Q: What does ML-r²SCAN and r²SCAN+rVV10 give for ZrSe2S [P21/m]?
A: The Δn is 0.799.

Task: estimate the ML-r2SCAN result for Cu3Sn2Ge3P6 [I-43m, #217].
Answer: Δn 0.000

Q: What does ML-HSE06 give for Ca2In2O5 [C2/m]?
A: The Δn is 0.053.

Task: estimate the ML-PBEsol+U result for LaZn3Ir3F21 [Immm].
Answer: Δn 0.075